Estimates, from a fitted model

For each compound: ML-estimated static dielectric constant; ML-estimated Debye temperature [K]; ML-estimated compression modulus [GPa]
Sr2CaGe2O7 is 10, 395, 90
NaZr2AuO6 is 19, 414, 140
Ba2Ge2ZnS7 is 9, 252, 42
Ir2NbSm3Sr2O13 is 18, 374, 140
RhSF is 11, 306, 68
ScHO (space group Pmmn, no. 59) is 14, 664, 120
PbZr2CaO6 is 65, 457, 140
Ca2B5ClO9 is 7.7, 566, 80
Si0.99Ge0.01 is 12, 621, 90
Ta7Ca8I9O21 is 15, 242, 51
AgPSe (space group Pnma, no. 62) is 12, 193, 51
Ta4Sr5Se15 is 32, 181, 47
Sr3Ti1.7Hf0.3O7 is 75, 504, 140
Mn2NaSbO6 is 14, 479, 120
Ca2AsO3Br is 9, 308, 47
Be2H2Ni2O11Se2 is 6.5, 452, 66
Eu2.95Fe5Co0.05O12 is 19, 446, 150
Si6F10O7 is 3.6, 365, 20
LiAlS2 (space group I-42d, no. 122) is 6.7, 419, 53
SrTiGe3O9 is 13, 454, 100
Hf3ZrO8 (space group Pbcn, no. 60) is 23, 483, 180
AlZnHCO5 is 7.7, 550, 90
Be0.5Mg0.5O is 9, 991, 180
CaW0.99Mo0.01O4 is 11, 340, 80
Ba0.08Al2Pb0.92O4 is 15, 371, 64
Hf3Lu4Te12 is 24, 169, 33
FeGdGeO5 is 16, 460, 140
terbium(III) selenide (Tb2Se3) is 20, 239, 75
AgP3F16 is 3.7, 197, 13
Ni2YBO5 is 12, 537, 160
GdH2SIO7 is 7.4, 268, 41
Ba2NbIn0.95Al0.05La0.036O6.05 is 30, 454, 150